Within ML-r2SCAN, the (012) surface of TaCoB (Pnma) is found to have an E_vac − E_F of 4.4 eV. a-In40Ge9Sb8Te43 (at.%) was studied in ML-r2SCAN+rVV10 (remark: a learned potential made the glass), where its E equals 31 GPa. Within ML-r2SCAN, Li2SnN2 (I-42d) is found to have a clamped-ion permittivity ε_∞ computed with the r2SCAN functional of 5.6. ordered Sn0.75Ge0.25Te (Pmc2_1) was studied in ML-HSEsol, where its estimated energy gap equals 0.4 eV. HfGe2N (Cmc2_1) was studied in ML-PBEsol + SOC, where its ρ(300 K) equals 26 μΩ-cm. RbCuUTe3 (Cmcm) was studied in ML-r2SCAN+rVV10, where its CBM effective mass equals 3 m0. Sr4FeO6 (C2/c) was studied in ML-r2SCAN, where its E_f equals -2.7 eV/atom. Ra migration by the vacancy mechanism in Ra4PtO6 (R-3c) (charge: 2, path: the easiest) was studied in ML-HSE06 on a learned potential's paths, where its migration barrier equals 1.3 eV.